Calculated results with some random noise added

We ran approximate HSE06 on a complex of N replacing an O atom and a vacancy on the O site in monoclinic ZrO2 (remark: N_O–v_O(+6) may not be converged) and found that its pair binding energy at total charge +6 is -0.67 eV. When a complex of nitrogen on the oxygen site and yttrium on the hafnium site in monoclinic HfO2 (P21/c) is calculated with approximate HSE06, the reaction energy gain for N_O(+4) + Y_Hf(-1) → N_O–Y_Hf(+3) is 0.99 eV. We ran approximate HSE06 on the La_Zr-Y_Zr pair in Hf0.5Zr0.5O2 in hafnia's polar orthorhombic form, with Hf and Zr in alternate (001) planes (remark: the host may rearrange around La_Zr–Y_Zr(+1); the host may rearrange around La_Zr(+1)) and found that its binding energy (attraction positive) for La_Zr(+1) + Y_Zr(0) → La_Zr–Y_Zr(+1) is 1.07 eV. When diffusing F interstitials in charge state +1 in BN (F-43m) (zinc-blende) is calculated with approximate HSE06 (remark: r2SCAN's barrier changed by +0.38 eV from the smaller supercell to the larger, so it may not be converged in the cell's size), the migration barrier (in all three dimensions) is 2.02 eV.